Calculated results with some random noise added

wurtzite GaN (P63mc), substitutional Ca on the Ga sublattice next to Cd replacing a Ga atom
functional: approximate HSE06
energy gain upon Ca_Ga(+1) + Cd_Ga(0) → Ca_Ga–Cd_Ga(+1): 0.41 eV

A-type La2O3, substitutional N on the O site with the V_La defect as its nearest neighbour
functional: approximate HSE06
remark: N_O(+4) may not be converged
complex binding energy, N_O(+4) + v_La(-3) → N_O–v_La(+1): 3.43 eV

alpha-Al2O3 (R-3c), complex of substitutional F on the O sublattice and N in place of one O atom
functional: approximate HSE06
fixed-charge binding energy (q = +1): -0.21 eV

monoclinic HfO2 (P21/c), Lu substituting for Hf directly beside Sr substituting for Hf
functional: approximate HSE06
remark: the host may rearrange around Lu_Hf–Sr_Hf(-1); the host may rearrange around Sr_Hf(0)
charge-conserving binding energy for Lu_Hf(-1) + Sr_Hf(0) → Lu_Hf–Sr_Hf(-1): 0.2 eV

m-ZrO2, Sc_Zr-Si_Zr complex
functional: approximate HSE06
neutral binding energy: 0.34 eV

β-Ga2O3, nearest-neighbor pair of Ti in place of one Ga atom and C on the O site
functional: approximate HSE06
fixed-charge binding energy (q = +1): 0.23 eV

4H-SiC, Al in place of one Si atom paired with Mg on the Si site
functional: approximate HSE06
binding energy of the complex formed via Al_Si(-1) + Mg_Si(+1) → Al_Si–Mg_Si(0): 0.62 eV

HfZrO4 (Pc), Al on the Zr site next to a N_O substitution, an ordered alloy
functional: approximate HSE06
pair binding energy at total charge +3: 2.81 eV

wurtzite ZnO, Zn vacancy as a nearest neighbour of a vacant Zn site
functional: approximate HSE06
remark: the host may rearrange around v_Zn–v_Zn(-1)
defect-pair binding energy for v_Zn(-1) + v_Zn(0) → v_Zn–v_Zn(-1): 1.17 eV

silicon, first-neighbour pair formed by B occupying one Si site and the Te-on-Si substitution
functional: approximate HSE06
association energy for B_Si(-1) + Te_Si(+2) → B_Si–Te_Si(+1): 0.77 eV